Rough figures, taken from calculations and perturbed at random

| Crystal | Symmetry | Case | Functional | Binding energy (positive if they attract) (O_N(+1) + P_N(0) → O_N–P_N(+1)) [eV] |
|---|---|---|---|---|
| wurtzite GaN | P63mc | O on N's site next to P on N's site | approximate HSE06 | -0.13 |